Estimates from a network trained on simulations for real and hypothetical materials

rhombohedral SrMnSe2O8 [R-3, No. 148], calculated at 300 K by ML-r2SCAN+U → 100 × τ_4ph⁻¹/τ_total⁻¹ for heat-carrying modes 21.0
triclinic Sr6MnBiB6O18 [P-1, No. 2], calculated at 300 K by ML-r2SCAN+U → 100 × τ_4ph⁻¹/τ_total⁻¹ for heat-carrying modes 10.8